| crystal | space group | system | method | remark | result |
|---|---|---|---|---|---|
| LaInO3/KNbO3 interface, (001) orientation, at the in-plane lattice constant of PrScO3 | - | - | an ML model of a dielectric-dependent hybrid+SOC | this method failed a lab check | valence band offset (first layer relative to the second layer) -0.01 eV |
| AgPd4O8 | R-3m | - | ML-r²SCAN | - | estimated band gap E_g 0.00 eV |
| Ca2InAsN4 | Pc | - | ML-GW (G0W0 from r2SCAN) | - | estimated band gap E_g 3.16 eV |
| Sr3SmRhO6 | R-3c | N on O's site | ML-r2SCAN with HSE06 band edges | further charges may be stable; 4f levels left out | (+/0) donor level above the valence band 0.79 eV |
| AuTiBe4 | Cmmm | (131) surface | ML-GGA-PBEsol | - | workfunction 4.73 eV |
| Li2Si3O7 | Cmc2_1 | - | ML-r²SCAN | - | shear elastic modulus 41.6 GPa |
| La6Y2O10NBr | P2/m | - | ML-r²SCAN | - | K_0 95 GPa |
| Ca0.7Nb0.3O1.45/GaN | - | - | ML-r2SCAN with hybrid band edges | a learned potential made the glass; this method failed a lab check | electron barrier height 1.42 eV |
| (20-21) Ti2GeC surface | P6_3/mmc | - | ML-r2SCAN+rVV10 | - | surface energy per unit area 2.24 J m-2 |
| BaCdZn2O2Se2 | P2/m | - | ML-r²SCAN | without LO-TO splitting | top zone-centre optical mode 588 cm^-1 |
| NiAl (110) bonded to MgF2 (101) (rutile structure) | - | - | ML-r2SCAN+rVV10 with HSE06 band edges | - | Φ_Bn 3.02 eV |
| BaTiAgGe6Ir | P4/nmm | Ge and Ir on each other's sites, charge: 0 | ML-r²SCAN | - | swap energy ΔE_swap for two nearby atoms 1.41 eV |